The following values are all machine-learning estimates of the named functional's results, rather than calculations or measurements. Some random noise has been added.

The value we adopt for the ML-r²SCAN+rVV10 relaxed interfacial work of separation of copper(111)/lanthanum gallate (100) (orthorhombic perovskite type) with 1.3e15 atoms/cm² of sulfur between film and substrate (remark: this method failed a lab check: a work of adhesion's change between two substrates) is 0.2 J/m2.
Modelling Ru-terminated ruthenium monosilicide (111) (caesium chloride type) coated with sodium(110), with manganese at a coverage of 1.50 ML at the boundary (remark: not checked against measurements) with ML-r²SCAN, one finds that the relaxed work of separation (impurity left on the energetically preferred surface) is about 1.7 J/m2.
The value we adopt for the ML-r²SCAN relaxed adhesion energy (work per area to split the interface, minimized over which surface keeps the impurity) of aluminum(001) on magnesium oxide (001) (rock salt type) with nitrogen at a coverage of 0.40 ML trapped beneath the film (remark: not checked against measurements) is 0.5 J/m2.
For indium(101) in contact with C-terminated tungsten carbide (0001) (tungsten carbide type) across an interface containing boron impurities at 1.2e15 cm⁻² (remark: this method has passed no lab check, and failed one on pairs that react), the ML-r²SCAN+rVV10 relaxed separation energy per unit area is 1.1 J/m2.
At the ML-r²SCAN+rVV10 level, the work of separation after relaxation for niobium(110)/SrO-terminated strontium titanate (001) (cubic perovskite type) with 7.2 boron atoms per square nanometre between film and substrate (remark: this method failed a lab check: a work of adhesion's change between two substrates) is 1.6 J/m2.
ML-r²SCAN predicts the relaxed adhesion energy (work per area to split the interface, minimized over which surface keeps the impurity) for the antimony(0001)/yttrium hexaboride (111) (calcium hexaboride type) stack with hydrogen at a dose of 1.4e15 cm^-2 between the layers (remark: not checked against measurements) to be about 0.2 J/m2.
With exchange and correlation described by ML-r²SCAN+rVV10, the relaxed film-substrate work of separation for niobium(110) bonded to niobium monoboride (111) (CrB type) with zirconium at a dose of 2.4e14 cm^-2 in between (remark: this method has passed no lab check, and failed one on pairs that react) is 3.6 J/m2.
Our ML-r²SCAN estimate of the work of separation after relaxation for the bismuth(0001)/Ta-terminated tantalum diboride (0001) (aluminium diboride type) interface after the addition of 8.9e14 carbon atoms per square centimetre (remark: not checked against measurements) is 0.6 J/m2.
With the ML-r²SCAN+rVV10 functional, the work of separation (relaxed, with the impurity staying on whichever surface gives the lower energy) for the interface between niobium(110) and divanadium carbide (111) (ζ-Fe2N type) containing 0.75 ML of fluorine (remark: this method has passed no lab check, and failed one on pairs that react) works out to about 1.7 J/m2.
Estimated relaxed work of separation (impurity left on the energetically preferred surface) for the palladium(001)/hafnium oxide (-111) (baddeleyite structure) interface after the addition of an amount of silicon equivalent to 0.78 ML (remark: not checked against measurements) (ML-r²SCAN): 0.96 J/m2.
ML-r²SCAN+rVV10 work of separation after relaxation for the copper(001)/magnesium fluoride (110) (rutile type) stack with sulfur at 5.1 atoms per nm² between the layers (remark: this method failed a lab check: a work of adhesion's change between two substrates): 0.4 J/m2.
